Estimated by a model fitted to DFT

Task: estimate the surrogate HSE06 result for a nearest-neighbor pair of C substituting for Zr and Ba replacing a Zr atom in monoclinic ZrO2 [P21/c].
Answer: reaction energy gain for Ba_Zr(0) + C_Zr(+1) → Ba_Zr–C_Zr(+1) 2.02 eV